Neural-network predictions for materials that may not exist (not simulated directly).

crystal  symmetry  system  theory  remark  result
BaNb2O6  P21/c, No. 14  W(Nb)  ML-r2SCAN with HSE06 band edges  further charges may be stable  charge-state transition level (+/0) referenced to the VBM 3.9 eV
a-Si22.7Al9.7Ta3.6O54.4N9.6  -  -  an ML model of a learned potential  -  mass density ρm 3.1 g cm⁻³
ZrRu2O5  Cmcm, No. 63  -  ML-r2SCAN  -  heat of formation -1.9 eV atom⁻¹
Rb2PdC2  P-3m1, No. 164  P(C)  ML-HSE06  further charges may be stable  charge-state transition level (+/0) referenced to the VBM 1.5 eV
V4CTe5  C2/m, No. 12  -  ML-r2SCAN+rVV10  -  bulk modulus B0 39 GPa
LaCrAs2  R-3m, No. 166  -  ML-r2SCAN  -  heat of formation -1.1 eV atom⁻¹
CaCuNb2O7  P-1, No. 2  -  ML-r2SCAN+U  -  estimated band gap 2.2 eV
I4/mmm SrGa4(101) on Pnma Sr3GeO(100)  -  -  ML-r2SCAN+rVV10 with HSE06 band edges  this method failed a lab check  n-type Schottky barrier 0.7 eV